Surrogate-model predictions

2H-MoS2 (P63/mmc), complex of an Ag_Mo substitution and substitutional Ge on the Mo sublattice | estimated HSE06 (remark: shallow levels aren't counted) | 0/-1 charge-state transition energy above the VBM 0.13 eV
zircon, ZrSiO4, I_int^+3 | estimated r2SCAN | kinetic barrier to long-range diffusion 1.15 eV
monoclinic HfO2, nearest-neighbour pair of one N atom in an interstitial position and N at a site normally held by O | ML-estimated HSE06 (remark: shallow levels aren't counted) | -2/-4 level relative to the VBM 4 eV
monoclinic ZrO2, nearest-neighbour configuration of the Li-on-Zr substitution and an extra Cl atom between lattice sites | ML-estimated HSE06 | fixed-charge binding energy for Li_Zr(-3) + Cl_i(+1) → Li_Zr–Cl_i(-2) 1.97 eV
SiC, S_C-V_C pair, q = -2, 4H | ML-estimated r2SCAN | migration barrier 4 eV
corundum (Al2O3), Li_Al-Se_O pair | ML-HSE06 | binding energy at E_F = the valence band's top 4.15 eV
wurtzite GaN, P at a site normally held by N in the first coordination shell of interstitial K | ML-predicted HSE06 | association energy for P_N(0) + K_i(+1) → P_N–K_i(+1) 0.18 eV
sinoite (Si2N2O), Ca on Si's site next to a vacancy of O | ML-HSE06 (remark: shallow levels aren't counted) | transition level above valence band (-1/-2) 3.64 eV
diamond cubic Si, zinc in place of one silicon atom paired with an iron interstitial | estimated HSE06 | association energy for Zn_Si(0) + Fe_i(+1) → Zn_Si–Fe_i(+1) 1.14 eV
zinc-blende GaP, Cl_P-Hf_Ga complex | ML-HSE06 (remark: shallow levels aren't counted) | ε(+1/0) − E_V 2.13 eV
zinc-blende GaAs (F-43m), I occupying one As site in the first coordination shell of a single C interstitial | ML-predicted HSE06 | fixed-charge binding energy for I_As(+2) + C_i(-1) → I_As–C_i(+1) 0.99 eV
C (Fd-3m), hafnium migration by the interstitial mechanism, diamond-cubic, charge +4 | estimated r2SCAN | hopping barrier for long-range diffusion 2.73 eV
ZnSe (F-43m), 0 state of Mn_Zn + V_Zn complex, zinc-blende | estimated r2SCAN | activation energy for migration 1.56 eV
InGaZnO4 (P2/m), K at a Zn site paired with a S_O substitution, an ordered alloy | ML-estimated HSE06 (remark: shallow levels aren't counted) | ε(+4/+3) − E_V 0.4 eV
β-Si3N4, interstitial Na atom directly beside the Ti-on-Si substitution | ML-predicted HSE06 | pair binding energy for a Fermi level at the conduction band's bottom 0.2 eV
CuAu-I ordered InGaAs2 (P-4m2), nearest-neighbour configuration of the Li-on-Ga substitution and a single Be atom replacing In, an ordered alloy | ML-HSE06 | binding energy (attraction positive) for Be_In(-1) + Li_Ga(0) + h⁺ → Be_In–Li_Ga(0) 0.32 eV
β-Ga2O3, Cl_O-Lu_Ga complex | estimated HSE06 | fixed-charge binding energy (q = +1) -0.18 eV
BN, I on N moving with a neighbouring V_N in the +3 charge state, zinc-blende | estimated HSE06 | rate-limiting migration barrier 7.52 eV
zinc-blende BAs, complex of Si on the As site and interstitial Cu | estimated HSE06 | charge-neutral pair binding energy 2.55 eV
Hf0.5Zr0.5O2 in hafnia's polar orthorhombic form, with Hf and Zr in alternate (001) planes, In_Hf-H_i complex | ML-predicted HSE06 (remark: shallow levels aren't counted) | transition level above valence band (0/-2) 4.17 eV